cubic Cs2TlInI6 in Fm-3m, #225; ML-r²SCAN+rVV10; shear modulus G 6.7 GPa
monoclinic Cs2(SeH)I in P21/m, #11; ML-r²SCAN+rVV10; shear modulus G 4.90 GPa